Machine-learning estimates, not calculations

Task: estimate the ML-r2SCAN+rVV10 result for Rh(110) grown on CuAl₂(101).
Answer: interfacial work of separation 4.97 J/m2

Q: What does ML-r2SCAN+rVV10 give for Ti₅Se₄(100) grown on Hf₅Si₃(101̄0)?
A: The interfacial work of separation is 1.82 J/m2.

Q: What does ML-r2SCAN+rVV10 give for InNbO₄(010) grown on CaIn₂P₂(0001)?
A: The interfacial work of separation is 1.67 J/m2.

Q: What does ML-r2SCAN+rVV10 give for rhombohedral MoB2-type MoB₂(011̄2) with a TiN(001) overlayer (remark: this method has passed no lab check, and failed one on pairs that react)?
A: The interfacial work of separation is 2.09 J/m2.

Q: What does ML-r2SCAN+rVV10 give for Pt₂Si(101) grown on MgAu(111)?
A: The interfacial work of separation is 2.3 J/m2.

Q: What does ML-r2SCAN+rVV10 give for P4/mmm NbIr(101) on Pm-3m CsCl(110) (remark: this method failed a lab check: work of separation)?
A: The interfacial work of separation is 0.68 J/m2.

Task: estimate the ML-r2SCAN+rVV10 result for Pt₃Si(101̄) grown on hexagonal CuAlO₂(101̄0) (remark: this method failed a lab check: work of separation).
Answer: interfacial work of separation 1.38 J/m2

Q: What does ML-r2SCAN+rVV10 give for TiSi₂(001) (C54 type) with a Pb(001) overlayer (remark: this method has passed no lab check, and failed one on pairs that react)?
A: The interfacial work of separation is 1.28 J/m2.

Q: What does ML-r2SCAN+rVV10 give for ZrPtGe(001) grown on YF₃(101) (remark: this method failed a lab check: work of separation)?
A: The interfacial work of separation is 0.87 J/m2.

Q: What does ML-r2SCAN+rVV10 give for LaGa₂(101̄1) grown on Ti₅Al₂C₃(0001)?
A: The interfacial work of separation is 2.89 J/m2.

Q: What does ML-r2SCAN+rVV10 give for I4/mmm TiAl3(001) on I-42m NiSi3P4(100) (remark: this method failed a lab check: work of separation)?
A: The interfacial work of separation is 2.68 J/m2.

Task: estimate the ML-r2SCAN+rVV10 result for Nb₃Se₄(112̄0) grown on RbDyO₂(0001) (remark: this method failed a lab check: work of separation).
Answer: interfacial work of separation 0.52 J/m2

Task: estimate the ML-r2SCAN+rVV10 result for Pmmn Ag3Sn(001) on C2/m Hf2Te(001).
Answer: interfacial work of separation 1.16 J/m2

Task: estimate the ML-r2SCAN+rVV10 result for CoB(110) grown on ZrW₂(100).
Answer: interfacial work of separation 5.44 J/m2

Task: estimate the ML-r2SCAN+rVV10 result for Ac(111) grown on CaF₂(111) (remark: this method failed a lab check: work of separation).
Answer: interfacial work of separation 0.78 J/m2

Q: What does ML-r2SCAN+rVV10 give for P-421c Pd4S(100) on Pm-3m YAg(110)?
A: The interfacial work of separation is 3.85 J/m2.

Task: estimate the ML-r2SCAN+rVV10 result for TaSb₂(101̄) grown on SrSn(010).
Answer: interfacial work of separation 0.96 J/m2

Task: estimate the ML-r2SCAN+rVV10 result for R-3m Sb(0001) on P4/mmm CoPt(100).
Answer: interfacial work of separation 2.22 J/m2

Q: What does ML-r2SCAN+rVV10 give for FePt(001) grown on Zr₅Te₆(101̄1)?
A: The interfacial work of separation is 2.24 J/m2.

Task: estimate the ML-r2SCAN+rVV10 result for IrO₂(101) grown on α-W(110).
Answer: interfacial work of separation 4.88 J/m2

Q: What does ML-r2SCAN+rVV10 give for ScPt₃(110) grown on MnIr(110)?
A: The interfacial work of separation is 4.6 J/m2.

Q: What does ML-r2SCAN+rVV10 give for P63/mmc V2AlC(0001) on I-42m Cu2ZnGeS4(110) (remark: this method failed a lab check: work of separation)?
A: The interfacial work of separation is 2.1 J/m2.

Task: estimate the ML-r2SCAN+rVV10 result for MoC(112̄0) grown on ZrC(100).
Answer: interfacial work of separation 2.55 J/m2

Q: What does ML-r2SCAN+rVV10 give for hexagonal NbN(101̄0) grown on CuNbO₃(110) (remark: this method failed a lab check: work of separation)?
A: The interfacial work of separation is 1.59 J/m2.